ML-HSE06 gives interstitial P in Li4CaP2 (R-3m) (remark: further charges may be stable) a (0/-) defect level above the top of the valence band of 0.85 eV.

ML-r2SCAN with HSE06 band edges gives Bi on O's site in GeSi2O6 (C2/c) (remark: further charges may be stable) a (0/-) defect level above the top of the valence band of 4.70 eV.

ML-r2SCAN+rVV10 with HSE06 band edges predicts that N on Te's site in Cu3TaTe4 (P-43m) (remark: further charges may be stable) has a (0/-) defect level above the top of the valence band of 0.18 eV.

ML-r2SCAN with HSE06 band edges predicts that a copper-on-germanium antisite defect in RaCu2GeO4 (P3_121, #152) (remark: further charges may be stable) has a (0/-) defect level above the top of the valence band of 1.10 eV.

ML-r2SCAN with HSE06 band edges predicts that a nitrogen dopant on a sulfur site in AgCuHgSiS4 (I-4, #82) (remark: further charges may be stable) has a (0/-) defect level above the top of the valence band of 0.55 eV.

ML-r2SCAN with HSE06 band edges predicts that Fe on Sc's site in ScAgSe2 (P-3m1) (remark: further charges may be stable) has a (0/-) defect level above the top of the valence band of 0.46 eV.

ML-DD-RSH-CAM gives a carbon dopant on a sulfur site in sodium bismuth gallium sulfide (NaBiGa4S8) (Fddd, #70) (remark: further charges may be stable) a (0/-) defect level above the top of the valence band of 1.40 eV.

ML-r2SCAN with HSE06 band edges gives a magnesium dopant on an arsenic site in tantalum ruthenium arsenide (TaRuAs) (F-43m, #216) (remark: further charges may be stable) a (0/-) defect level above the top of the valence band of 0.04 eV.

ML-DD-RSH-CAM predicts that a magnesium dopant on an aluminum site in aluminum fluoride (AlF3) (R-3c, #167) (remark: further charges may be stable) has a (0/-) defect level above the top of the valence band of 4.16 eV.

ML-r2SCAN with HSE06 band edges gives a cobalt dopant on a lithium site in lithium tantalum oxide (Li5TaO5) (C2/m, #12) (remark: further charges may be stable) a (0/-) defect level above the top of the valence band of 4.62 eV.

ML-DD-RSH-CAM gives a calcium dopant on a niobium site in gold niobium telluride (Au3NbTe4) (P-43m, #215) (remark: further charges may be stable) a (0/-) defect level above the top of the valence band of 0.21 eV.

ML-r2SCAN with HSE06 band edges gives an interstitial hydrogen atom in Sr5Dy3Cu2W3N13 (P2_1/m, #11) (remark: further charges may be stable; 4f levels left out) a (0/-) defect level above the top of the valence band of 1.91 eV.